Rough figures, taken from calculations and perturbed at random

monoclinic ZrO2 (space group P21/c), Al at a site normally held by Zr directly beside Ca at a site normally held by Zr by approximate HSE06 (remark: the host may rearrange around Al_Zr–Ca_Zr(-1)) → transition level above valence band (-1/-3) 1.98 eV
2H-WSe2 (space group P63/mmc), single W vacancy paired with substitutional Mo on the W site at nearest-neighbour distance by approximate HSE06 → CBM-referenced depth of ε(-2/-3) 0.14 eV
rhombohedral YOF, +2 state of Be in interstitial configuration by approximate HSE06 → migration barrier (within the (0 0 1) plane) 0.76 eV
4H-SiC, B occupying one Si site directly beside Cl substituting for C by approximate HSE06 → reaction energy gain for B_Si(-1) + Cl_C(+3) → B_Si–Cl_C(+2) 3.09 eV
alpha-Al2O3 (space group R-3c), Be on Al's site by approximate HSE06 → E(+1/0) − E_VBM 1.07 eV
α-quartz SiO2, first-neighbour pair formed by As at a site normally held by Si and Ga occupying one Si site by approximate HSE06 → complex binding energy, As_Si(-1) + Ga_Si(-1) → As_Si–Ga_Si(-2) -0.83 eV
diamond-cubic Ge (space group Fd-3m), N_Ge-P_Ge pair by approximate HSE06 → association energy for N_Ge(-1) + P_Ge(+1) → N_Ge–P_Ge(0) 0.75 eV
periclase (MgO), B_Mg-Ti_Mg pair by approximate HSE06 (remark: B_Mg–Ti_Mg can rearrange into a lower defect) → binding energy (positive if they attract) (B_Mg(+1) + Ti_Mg(+1) → B_Mg–Ti_Mg(+2)) 0.13 eV